Estimates, from a fitted model

# ML-estimated Young's modulus [GPa]; ML-estimated formation enthalpy per atom [eV/atom]; ML-estimated atomic volume [Å³]
Ga7Rh3: 169 -0.53 15.46
RbKPdO2: 71 -1.25 17.71
Ho2LaTaO7: 203 -3.73 13.74
Hg0.9Te0.1: 21.7 -0.05 25.6
TiZrCS: 276 -1.43 13.94
SbH2: 16.4 0.19 17.53
HfNb4C5: 480 -0.81 11.28
Fe3.4Ge0.6N0.95: 191 -0.11 10.85
CeSiAl4: 122 -0.42 19.42
EuMnSi: 90 -0.52 21.7
Pd3Sn4: 103 -0.52 20.2
Ba0.42Ni4Sb2.81Sn9.19: 108 -0.27 22.2
CrZnNi: 173 -0.13 12.55
Al4Y3Cu3Pd9: 145 -0.80 16.28
Zr0.26Y0.74: 66 -0.07 30.1
Bi0.08Al0.72Ir6.32W0.88: 487 -0.31 14.28
Hg8Se7S: 39.2 -0.22 27.3
Cr0.3Mn0.7N0.97: 251 -0.55 9.78
Ge2LiN: 110 -0.25 14.45
Sr8Ga25.8Si10Ge10.2: 84 -0.32 21.4
Yb1.85Nb1.15: 51 0.01 26.9
Zr7Nb3Sc7N3: 135 -0.69 19.39
FeCuRh: 175 -0.06 12.79
Gd3Zr2C3N2: 230 -1.19 15.27
TiPt0.75Pd0.25: 129 -0.79 15.73
La0.71Ho2.29NbO7: 194 -3.65 13.51
CsPrSeCl2O3: 28.1 -2.23 23.9
MnCo3C (Pm-3m, #221): 201 -0.04 10.39
MgZr2O5 (Cmcm, #63): 206 -3.61 12.78
Re2Ge: 257 -0.01 14.53
ZrC0.1P0.9 (Fm-3m, #225): 207 -1.49 17.75
Dy2Nd2Y2Ge6O21: 140 -2.91 13.64